Machine-learning estimates for materials that may not exist.

formula & symmetry & method & volume-normalized absorption cross section of a small nanosphere in water (400–700 nm) [μm²/μm³] \\
\hline
orthorhombic La-Ag-Ga compound La$_2$AgGa$_3$ & Fmmm & ML-r²SCAN & 18 \\
Ni9AgGa2 & P4/mmm & ML-r²SCAN & 19 \\
cubic Zr$_3$TaN$_4$ (zirconium tantalum nitride) & Pm$\bar{3}$m & ML-r²SCAN & 40 \\
cubic Cu-Al compound CuAl$_7$ & Fm$\bar{3}$m & ML-r²SCAN & 4.1 \\
tetragonal Mg-Pt-Ga compound Mg$_4$Pt$_5$Ga & P4/mmm & ML-r²SCAN & 20 \\
tetragonal SIr$_2$Pt & I$\bar{4}$m2 & ML-r²SCAN & 10 \\
tetragonal YFeIrP$_2$ (yttrium iron iridium phosphide) & I$\bar{4}$m2 & ML-r²SCAN & 16 \\
Cr6Ni16Ge7 & Fm-3m & ML-r²SCAN & 16 \\
Sn2AgC & P-3m1 & ML-r²SCAN & 15 \\
orthorhombic ZrFe$_2$B$_4$ (zirconium iron boride) & Pmn2$_1$ & ML-r²SCAN & 13 \\
orthorhombic Sc$_2$MgNiIr$_2$Zn$_3$ & Amm2 & ML-r²SCAN & 16 \\
monoclinic Ca$_3$La$_3$Mg$_6$Ta$_5$Ga$_3$ & Cm & ML-r²SCAN & 18 \\
trigonal BiPtTeO$_6$ & P$\bar{3}$1c & ML-r²SCAN & 6.0 \\
tetragonal Ca$_2$NiRuGe$_2$ (calcium nickel ruthenium germanide) & P$\bar{4}$m2 & ML-r²SCAN & 21 \\
Ra6SbAs2 & C2/m & ML-r²SCAN & 12 \\
orthorhombic Y$_6$Ho$_4$Mg$_5$Si$_5$ (yttrium holmium magnesium silicide) & Pmma & ML-r²SCAN & 17 \\
monoclinic Rh-Cu-Al compound Rh$_2$CuAl$_8$ & C2/m & ML-r²SCAN & 12 \\
hexagonal Th-Pd compound ThPd$_5$ & P6/mmm & ML-r²SCAN & 14 \\
tetragonal Sc-Au-In compound ScAu$_8$In & P4/m & ML-r²SCAN & 18 \\
monoclinic TaNb$_2$Ge$_3$Se$_2$S & P2$_1$/c & ML-r²SCAN & 8.7 \\
orthorhombic Sr$_2$Ge$_3$Pt$_2$Rh$_2$ & Cmce & ML-r²SCAN & 21 \\
cubic HfMo$_3$N$_4$ (hafnium molybdenum nitride) & Pm$\bar{3}$m & ML-r²SCAN & 17 \\
MnPt3Cu & Cmcm & ML-r²SCAN & 13 \\
cubic LaZnP (lanthanum zinc phosphide) & P2$_1$3 & ML-r²SCAN & 13 \\
tetragonal Sc$_2$MoB$_2$ (scandium molybdenum boride) & I4mm & ML-r²SCAN & 14 \\
Au2Ga3Sn & Cmmm & ML-r²SCAN & 8.4 \\
monoclinic La$_3$Pt$_2$Ge$_4$ (lanthanum platinum germanide) & C2/m & ML-r²SCAN & 15 \\
orthorhombic Ti-Al compound Ti$_3$Al & Pmmn & ML-r²SCAN & 13 \\
Ti2Sn6P2Pt15 & P4/mbm & ML-r²SCAN & 13 \\
monoclinic HfRu$_2$Se$_6$ (hafnium ruthenium selenide) & Pm & ML-r2SCAN+rVV10 & 10 \\
cubic Ba-Bi compound Ba$_4$Bi$_3$ & I$\bar{4}$3d & ML-r2SCAN+rVV10 & 10 \\
monoclinic In$_3$Pt$_2$Si$_4$ (indium platinum silicide) & C2/m & ML-r²SCAN & 11 \\